Machine-learning estimates, not calculations

{"compound": "baddeleyite-type HfO2", "system": "As_Hf-Li_Hf complex", "method": "estimated HSE06", "remark": "shallow levels aren't counted", "ε(+1/0) − E_V [eV]": 0.98}
{"compound": "4H-SiC", "system": "Ti on the Si site next to an extra, interstitial Cr atom", "method": "estimated HSE06", "remark": "shallow levels aren't counted", "E(+1/0) − E_VBM [eV]": 2.04}
{"compound": "θ-Al2O3", "system": "As on Al's site next to Mg on Al's site", "method": "ML-predicted HSE06", "remark": "shallow levels aren't counted", "transition level above valence band (+1/0) [eV]": 3.69}
{"compound": "silicon", "system": "substitutional Se on the Si sublattice next to a Li interstitial", "method": "ML-estimated HSE06", "neutral binding energy [eV]": 0.54}
{"compound": "beta-Ga2O3", "system": "boron substituting for gallium paired with titanium in place of one gallium atom", "method": "ML-predicted HSE06", "remark": "shallow levels aren't counted", "transition level above valence band (+1/0) [eV]": 3.54}